Rough figures, taken from calculations and perturbed at random

approximate HSE06 hybrid DFT run on monoclinic HfO2 [P21/c], interstitial H next to interstitial N (remark: H_i–N_i can rearrange into a lower defect; N_i can rearrange into a lower defect) finished: binding energy (H_{i}^+ + N_{i}^+ ⇌ (H_{i}-N_{i})^2+, positive = bound) = 0.38 eV